Surrogate-model predictions

We ran ML-predicted r2SCAN+rVV10 on WN(0001)/MgB₄(100) (remark: this method failed a lab check: work of separation) and found that its interfacial work of separation is 3.87 J/m^2.
We ran ML-predicted r2SCAN+rVV10 on ZrN(100)/V₃Si(110) and found that its interfacial work of separation is 3.39 J/m^2.
When P63/mmc Ti2AlN(0001) on P-3m1 Ge2As2Te5(0001) is calculated with ML-predicted r2SCAN+rVV10 (remark: this method failed a lab check: work of separation), the interfacial work of separation is 2.38 J/m^2.
When TiSi₂(001) (Fddd)/NbAu₂(101̄0) is calculated with ML-predicted r2SCAN+rVV10, the interfacial work of separation is 4.15 J/m^2.
When a film of Ir(111) on SnO2-terminated BaSnO₃(001) is calculated with ML-predicted r2SCAN+rVV10 (remark: this method failed a lab check: a work of adhesion's change between two substrates), the interfacial work of separation is 2.11 J/m^2.
When NbGa₃(001)/HfSi(210) is calculated with ML-predicted r2SCAN+rVV10, the interfacial work of separation is 2.75 J/m^2.
When Y₃Ge₄(001)/LaNi₂(100) is calculated with ML-predicted r2SCAN+rVV10, the interfacial work of separation is 2.2 J/m^2.
We ran ML-predicted r2SCAN+rVV10 on YCu₅(0001)/Nb₂O₅(100) (remark: this method failed a lab check: work of separation) and found that its interfacial work of separation is 1.58 J/m^2.
We ran ML-predicted r2SCAN+rVV10 on TiGe₂(001)/Li(111) and found that its interfacial work of separation is 1.76 J/m^2.
We ran ML-predicted r2SCAN+rVV10 on Pm-3m LaPb3(111) on Pm-3m ThRh3(111) and found that its interfacial work of separation is 2.5 J/m^2.
We ran ML-predicted r2SCAN+rVV10 on VN(100)/PdSb₂(100) and found that its interfacial work of separation is 1.13 J/m^2.
When Y₃Ge₅(001)/Nb₂AlC(0001) is calculated with ML-predicted r2SCAN+rVV10, the interfacial work of separation is 3.6 J/m^2.
We ran ML-predicted r2SCAN+rVV10 on PtGe₂(101)/HfN(100) and found that its interfacial work of separation is 2.42 J/m^2.
When Cu(111) on NbSi2(11−21) (C40 structure) is calculated with ML-predicted r2SCAN+rVV10 (remark: this method has passed no lab check, and failed one on pairs that react), the interfacial work of separation is 3.39 J/m^2.
We ran ML-predicted r2SCAN+rVV10 on V₂AlC(0001)/TaN(101̄0) (P6̄m2) and found that its interfacial work of separation is 4.62 J/m^2.
We ran ML-predicted r2SCAN+rVV10 on I41md TaAs(101) on Ibam Ti6Ge5(011) and found that its interfacial work of separation is 2.96 J/m^2.